Surrogate-model predictions

The oxygen-calcium pair (O_N–Ca_B) in h-BN was studied in estimated HSE, where its Eb for (Ca_B–O_N)^-1 from Ca_B^-1 + O_N^0 (> 0 is attractive) equals 3.06 eV.
The tantalum-arsenic pair (Ta_Al–As_Al) in corundum (Al2O3) was studied in estimated HSE, where its Eb for (As_Al–Ta_Al)^-4 from As_Al^-2 + Ta_Al^-2 (> 0 is attractive) equals 0.87 eV.
The sodium-arsenic pair (Na_i–As_Si) in alpha-quartz SiO2 was studied in ML-predicted HSE, where its Eb for neutral defects (> 0 is attractive) equals 4.71 eV.
Within estimated HSE, the chlorine-carbon pair (Cl_i–C_i) in 4H-SiC is found to have an Eb for (C_i–Cl_i)^+3 from C_i^+2 + Cl_i^+1 (> 0 is attractive) of 0.18 eV.
The magnesium-arsenic pair (Mg_Zn–As_Zn) in InGaZnO4 (indium gallium zinc oxide) (P2/m) (compositionally ordered alloy) was studied in estimated HSE, where its Eb for Fermi level at the conduction band minimum (> 0 is attractive) equals 0.06 eV.
B on Si's site next to interstitial vanadium (V, which isn't a vacancy) in diamond cubic Si (Fd-3m) was studied in ML-predicted HSE, where its Eb for (B_Si–vanadium_i)^0 from B_Si^-1 + vanadium_i^+1 (> 0 is attractive) equals 0.56 eV.
W on Zr's site next to interstitial Na in monoclinic ZrO2 (P21/c) was studied in ML-predicted HSE, where its Eb for neutral defects (> 0 is attractive) equals 0.79 eV.